Estimates, from a fitted model

Columns: ML-estimated bandgap [electron volts]; ML-estimated Debye temperature [K]; ML-estimated ΔH_f [eV/atom]
Nb2Mn3O8 is 2.70 462 -2.54
Sb0.15Mn0.94Ge0.82Bi1.87S5 is 1.22 218 -0.51
TiRbBr3 is 1.86 146 -1.73
Ca0.36Sr0.64WO4 is 4.61 321 -2.79
Ni2SbH4CS3N is 1.63 261 -0.21
Al0.03Ga0.97Sb is 0.75 272 -0.22
NbNdSr2O6 is 3.88 418 -3.34
Cs3TaO6.4Ga1.6 is 4.61 239 -2.44
Cu0.675Si0.62Ge0.3614P0.0037S2 is 2.21 340 -0.59
Sn2SbS1.47Se0.53I3 is 1.55 146 -0.39
In7RbS11 is 2.15 232 -0.84
Si0.046Ge0.945Al0.0085Zn0.0005 is 0.76 359 -0.01
Sr2SbN3 is 1.82 358 -0.64
AgZnSb (Pnma) is 0.42 199 -0.07
Sb1.96Er0.04Se3 is 1.09 177 -0.29
Mo2Pr5O12 is 0.97 401 -3.19